Surrogate-model predictions

estimated r2SCAN+rVV10 run on fcc Pb (100)/4H SiC (112̄0) (remark: this method failed a lab check: work of separation) finished: work of separation = 1.3 J/m²
estimated r2SCAN+rVV10 run on Pm-3m Cu3Au(111) on P42/mnm MgH2(101) (remark: this method failed a lab check: work of separation) finished: work of separation = 1.6 J/m²
estimated r2SCAN+rVV10 run on hcp Os (101̄0)/tetragonal Ba₄Sb₂O (001) (remark: this method failed a lab check: work of separation) finished: work of separation = 1.6 J/m²
estimated r2SCAN+rVV10 run on rock-salt InTe (100)/cubic YSb (100) finished: work of separation = 1 J/m²
estimated r2SCAN+rVV10 run on fcc Pt (110)/orthorhombic Ba₂ZnAs₂ (010) (remark: this method failed a lab check: work of separation) finished: work of separation = 2.2 J/m²
estimated r2SCAN+rVV10 run on cubic HfRu (100)/cubic RuSi (100) (remark: this method failed a lab check: work of separation) finished: work of separation = 5.2 J/m²
estimated r2SCAN+rVV10 run on B2 TiRe (110)/pyrochlore Bi₂Ir₂O₇ (110) finished: work of separation = 4.4 J/m²
estimated r2SCAN+rVV10 run on fluorite ThO₂ (110)/orthorhombic CsS (011) finished: work of separation = 0.6 J/m²
estimated r2SCAN+rVV10 run on hexagonal WC (101̄0)/anti-ThCr2Si2-type Gd₂BiO₂ (001) finished: work of separation = 3.3 J/m²
estimated r2SCAN+rVV10 run on Pm-3m VIr3(111) on C2/m NbTe2(20-1) finished: work of separation = 1.8 J/m²
estimated r2SCAN+rVV10 run on cubic Pd₃Sn (100)/cubic TiCoSb (110) (remark: this method failed a lab check: work of separation) finished: work of separation = 3.3 J/m²
estimated r2SCAN+rVV10 run on orthorhombic Cu₃Ge (001)/hexagonal TiSe (101̄0) finished: work of separation = 1.1 J/m²
estimated r2SCAN+rVV10 run on tetragonal MoO₂ (001)/hexagonal Hf (101̄0) finished: work of separation = 4.3 J/m²
estimated r2SCAN+rVV10 run on monoclinic Pt₆Si₅ (001)/tetragonal NbPd₃ (101) finished: work of separation = 4.3 J/m²
estimated r2SCAN+rVV10 run on hexagonal Ti (101̄0)/hexagonal Si₃N₄ (101̄0) (remark: this method failed a lab check: work of separation) finished: work of separation = 4.1 J/m²
estimated r2SCAN+rVV10 run on cubic BaSnO₃ (100)/rhombohedral NaBiO₃ (0001) finished: work of separation = 0.7 J/m²
estimated r2SCAN+rVV10 run on orthorhombic Sb₂Se₃ (100)/trigonal CaMg₂Sb₂ (0001) finished: work of separation = 0.4 J/m²
estimated r2SCAN+rVV10 run on orthorhombic NbB (001)/tetragonal MgF₂ (110) (remark: this method failed a lab check: work of separation) finished: work of separation = 0.8 J/m²
estimated r2SCAN+rVV10 run on Pnnm FeAs2(010) on R-3 CaPdF6(11-20) finished: work of separation = 1.9 J/m²
estimated r2SCAN+rVV10 run on Fm-3m Rb2SnCl6(100) on Pm-3m CsBr(110) finished: work of separation = 0.2 J/m²
estimated r2SCAN+rVV10 run on Ni(001) on TaSi2(11−21) (C40 structure) (remark: this method has passed no lab check, and failed one on pairs that react) finished: work of separation = 4.8 J/m²
estimated r2SCAN+rVV10 run on Pm-3m NdZn(110) on Pca21 HfO2(210) (remark: this method failed a lab check: work of separation) finished: work of separation = 1.6 J/m²
estimated r2SCAN+rVV10 run on CuAu (101) in contact with TaN-terminated ε-TaN-type TaN (0001) (remark: this method has passed no lab check, and failed one on pairs that react) finished: work of separation = 1.9 J/m²
estimated r2SCAN+rVV10 run on fluorite CaF₂ (111)/monoclinic Gd₃BiO₃ (001) finished: work of separation = 0.8 J/m²
estimated r2SCAN+rVV10 run on tetragonal Ti₅Te₄ (100)/orthorhombic BaAg₂ (011) finished: work of separation = 0.5 J/m²
estimated r2SCAN+rVV10 run on monoclinic Pd₅B₂ (100)/orthorhombic Pd₇Se₄ (100) finished: work of separation = 2.8 J/m²
estimated r2SCAN+rVV10 run on Im-3m V(110) on I-4 Ni3P(101) finished: work of separation = 4.8 J/m²
estimated r2SCAN+rVV10 run on P63/mmc Tc(0001) on P-43m Cu3TaSe4(110) (remark: this method failed a lab check: work of separation) finished: work of separation = 1.4 J/m²
estimated r2SCAN+rVV10 run on P-3m1 PtSe2(0001) on F-43m AlSb(100) (remark: this method failed a lab check: work of separation) finished: work of separation = 0.4 J/m²
estimated r2SCAN+rVV10 run on tetragonal NbTe₄ (100)/hcp Os (0001) finished: work of separation = 1.7 J/m²
estimated r2SCAN+rVV10 run on tetragonal Cu₂ZnGeSe₄ (101)/wurtzite CuI (112̄0) finished: work of separation = 0.4 J/m²
estimated r2SCAN+rVV10 run on Pd (001) in contact with Y-terminated YB₂ (0001) (remark: this method has passed no lab check, and failed one on pairs that react) finished: work of separation = 4.6 J/m²